Calculated results with some random noise added

formula & case & theory & energy lowering upon pairing, N_O(+3) + Sr_La(-1) → N_O–Sr_La(+2) [eV] \\
\hline
rhombohedral LaAlO3 & N-on-O substitution in the first coordination shell of a single Sr atom replacing La & approximate HSE06 & 0.75 \\